Neural-network predictions.

ML-DFT-r2SCAN predicts that Sr3Zn2O5 (Fmm2) has a density ρ of 5.38 g cm⁻³.
ML-DFT-r2SCAN gives Na5Ho4Si4O16F (I-4) a maximum longitudinal piezoelectric stress coefficient of 0.17 C m⁻².
ML-r2SCAN shifted to the HSE06 gap predicts that AgCaIrF6 (P-31c) has a direct absorption coefficient at 589 nm of 0.0 per μm.
ML-r2SCAN+rVV10 predicts that a neutral sulfur vacancy (VS) in CaGe2S4 (Ama2) has a total magnetic moment difference (cell with one vacancy minus perfect cell) of -0.004 Bohr magnetons.